At the ML-r²SCAN+U+rVV10 level, Br7 Cl1 Fe1 Mg1 Sn1 [P-1, No. 2] shows a conduction-band effective mass of 0.97 m_e. According to ML-r²SCAN+rVV10, Be1 Rb2 Se2 [Cmmm, No. 65] has a conduction-band effective mass of 0.38 m_e. According to ML-r²SCAN, Ca1 H1 O6 Te1 V1 [P21/c, No. 14] has a conduction-band effective mass of 5.4 m_e. At the ML-r²SCAN+rVV10 level, Ge2 Hg1 S4 Se7 Sr4 [P21/m, No. 11] shows a conduction-band effective mass of 0.50 m_e.